Estimates from a network trained on simulations for materials that may not exist (not simulated directly):

Q: What does ML-DFT-r2SCAN give for amorphous Ni0.57C0.35Ti0.08 (remark: a learned potential made the glass)?
A: The density is 7.13 g/cm³.